Output of a DFT surrogate for materials that may not exist (not simulated directly)

ML-DFT (r2SCAN) gives Rh2AlSi (space group Cmcm) a minimum plasma frequency of 3.61 eV.

ML-DFT (r2SCAN) predicts that Cs2NbO2F4 (space group C2/m, #12) has a m*_DOS,h of 20.2 m₀.

ML-r²SCAN+rVV10 gives AgAlOS(010) surface (space group Cc, #9) (from the bulk band edges) an electron affinity χ of 4.27 eV.

ML-DFT (r2SCAN) predicts that BaSiV2O8 (space group C2/m, #12) has a m*_DOS,h of 3.81 m₀.